## Mn2N (Cmmm)
ML-r²SCAN results
imaginary relative permittivity (2nk) at 633 nm: 17.1

## AgGaMgTe₃ (No. 8)
ML-r2SCAN+rVV10 and r2SCAN results
electron polaron mass: 0.118 m0